| compound | functional | remark | W_sep (unrelaxed) [J m⁻²] |
|---|---|---|---|
| Co₃Bi electrode on a-Al₂O₃ | ML-r²SCAN | a learned potential made the glass | 0.2 |
| Rh3Au on amorphous Al2O3 | ML-r²SCAN | a learned potential made the glass | 0.9 |
| crystalline Ag3Pt on amorphous Al2O3 with 4.5 O/nm² between them | ML-r²SCAN | a learned potential made the glass | 2.2 |
| crystalline Ta₃Al electrode on a-Al₂O₃ | ML-r²SCAN | a learned potential made the glass | 3.0 |
| Pb₃Ti electrode on a-HfO₂, with 4.5 O/nm² at the interface | ML-r²SCAN | a learned potential made the glass | 2.8 |
| crystalline MoYN₂ electrode on a-Al₂O₃ | ML-r²SCAN | a learned potential made the glass | 2.0 |
| Sr3Ag on amorphous Al2O3 | ML-r²SCAN | a learned potential made the glass | 2.3 |
| largely disordered ReTl electrode on a-HfSiO₄ | ML-r²SCAN | a learned potential made the glass | 0.4 |
| crystalline NbZrN₂ electrode on a-Al₂O₃, with 7 O/nm² at the interface | ML-r²SCAN | a learned potential made the glass | 4.0 |
| crystalline Ta₃AlN₄ electrode on a-HfSiO₄ | ML-r²SCAN | a learned potential made the glass | 1.4 |
| Ir₃Ru electrode on a-HfO₂ | ML-r²SCAN | a learned potential made the glass | 2.0 |
| Ta₃Be electrode on a-Al₂O₃, with 7 O/nm² at the interface | ML-r²SCAN | a learned potential made the glass | 1.9 |
| Ir₃Tc electrode on a-SiO₂ | ML-r²SCAN | a learned potential made the glass | 0.8 |
| crystalline HfCaC₂ electrode on a-HfO₂, with 2 O/nm² at the interface | ML-r²SCAN | a learned potential made the glass | 3.5 |
| LuSr on amorphous ZrO2 | ML-r²SCAN | a learned potential made the glass | 3.7 |
| Ni₃W electrode on a-Al₂O₃, with 4.5 O/nm² at the interface | ML-r²SCAN | a learned potential made the glass | 2.2 |
| IrTi electrode on a-Al₂O₃ | ML-r²SCAN | a learned potential made the glass | 2.8 |
| Sn₃Pd electrode on a-SiO₂ | ML-r²SCAN | a learned potential made the glass | 0.0 |
| largely disordered Y₃Ru electrode on a-ZrO₂ | ML-r²SCAN | a learned potential made the glass | 4.8 |
| TiZr electrode on a-SiO₂ | ML-r²SCAN | a learned potential made the glass | 3.4 |
| largely disordered Zr₃Pt electrode on a-ZrO₂ | ML-r²SCAN | a learned potential made the glass | 4.4 |
| crystalline PtTaN₂ electrode on a-HfO₂ | ML-r²SCAN | a learned potential made the glass | 1.6 |
| crystalline RhW electrode on a-SiO₂ | ML-r²SCAN | a learned potential made the glass | 1.3 |
| AlCu electrode on a-HfO₂, with 4.5 O/nm² at the interface | ML-r²SCAN | a learned potential made the glass | 3.5 |
| crystalline Zr₃Ti electrode on a-Al₂O₃ | ML-r²SCAN | a learned potential made the glass | 4.1 |
| Sr₃V electrode on a-HfSiO₄ | ML-r²SCAN | a learned potential made the glass | 2.7 |
| Lu₃Ti electrode on a-Al₂O₃, with 2 O/nm² at the interface | ML-r²SCAN | a learned potential made the glass | 4.1 |
| V₃Pd electrode on a-ZrO₂ | ML-r²SCAN | a learned potential made the glass | 3.1 |
| NbRe electrode on a-SiO₂ | ML-r²SCAN | a learned potential made the glass | 2.1 |
| WIn electrode on a-ZrO₂ | ML-r²SCAN | a learned potential made the glass | 0.6 |
| crystalline TaVC₂ electrode on a-Al₂O₃ | ML-r²SCAN | a learned potential made the glass | 1.2 |
| Au₃Ba electrode on a-SiO₂ | ML-r²SCAN | a learned potential made the glass | 1.2 |